Neural-network predictions for known or invented materials (not calculations).

We ran ML-r2SCAN+rVV10 on lanthanum niobium oxide glass (La0.54Nb0.46O1.96) (remark: a learned potential made the glass) and found that its formation energy is -3.40 eV/atom.
When C-Si-H-Ti glass (22 at.% Si, 13 at.% H and 10 at.% Ti, balance C, 2.307 g/cc) is calculated with ML-r2SCAN+rVV10 (remark: a learned potential made the glass), the formation energy is 0.15 eV/atom.
When SiCaON glass (34.2 at.% Si, 1.8 at.% Ca, 51.9 at.% O and 12.2 at.% N) is calculated with ML-r2SCAN+rVV10 (remark: a learned potential made the glass), the formation energy is -2.55 eV/atom.
When amorphous Si56Ba32Ca12 oxide is calculated with ML-r2SCAN+rVV10 (remark: a learned potential made the glass), the formation energy is -3.18 eV/atom.
When amorphous Ta78Sb22 oxide is calculated with ML-r2SCAN+rVV10 (remark: a learned potential made the glass), the formation energy is -2.74 eV/atom.
We ran ML-r2SCAN+rVV10 on amorphous Ti68Al32 oxide (remark: a learned potential made the glass) and found that its formation energy is -3.27 eV/atom.
We ran ML-r2SCAN+rVV10 on lanthanum niobium oxide glass (La0.56Nb0.44O1.94) (remark: a learned potential made the glass) and found that its formation energy is -3.41 eV/atom.
We ran ML-r2SCAN+rVV10 on Te-As glass (9 at.% As, balance Te) (remark: a learned potential made the glass) and found that its formation energy is 0.14 eV/atom.
We ran ML-r2SCAN+rVV10 on IWO glass (In:W = 64:36) (remark: a learned potential made the glass) and found that its formation energy is -2.01 eV/atom.
We ran ML-r2SCAN+rVV10 on amorphous Al73Ni27 oxide (remark: a learned potential made the glass) and found that its formation energy is -2.90 eV/atom.
We ran ML-r2SCAN+rVV10 on amorphous Ge53Te8Se26S13 (remark: a learned potential made the glass) and found that its formation energy is -0.07 eV/atom.
We ran ML-r2SCAN+rVV10 on amorphous Al49La33Y18 oxide (remark: a learned potential made the glass) and found that its formation energy is -3.54 eV/atom.
When amorphous Zn67Ge24In9 oxide is calculated with ML-r2SCAN+rVV10 (remark: a learned potential made the glass), the formation energy is -1.65 eV/atom.
We ran ML-r2SCAN+rVV10 on amorphous Zr79H21 at 1.914 g/cm³ (remark: a learned potential made the glass) and found that its formation energy is -0.12 eV/atom.
We ran ML-r2SCAN on amorphous Fe83Hf10Co7 (remark: a learned potential made the glass) and found that its formation energy is 0.06 eV/atom.
We ran ML-r2SCAN+rVV10 on tungsten zinc germanium hafnium oxide glass (W0.49Zn0.29Ge0.14Hf0.08O2.2) (remark: a learned potential made the glass) and found that its formation energy is -2.18 eV/atom.